Estimates for ideal, clean interfaces

Q: What does surrogate r²SCAN+rVV10 give for Sn (101) deposited on WC (11-20)?
A: The work of separation is 2.59 J/m2.

Q: What does surrogate r²SCAN+rVV10 give for Pt (110) deposited on Co2MnSi (211)?
A: The work of separation is 5.02 J/m2.